Compound & Symmetry & Theory & Result \\
\hline
Au2Si3Bi & P1 & ML-r²SCAN & estimated bandgap energy 0.00 eV \\
WSi2N4 monolayer on a NiTe2 electrode & - & ML-r²SCAN+rVV10 & work of adhesion W_adh for rigid separation 0.28 J m-2 \\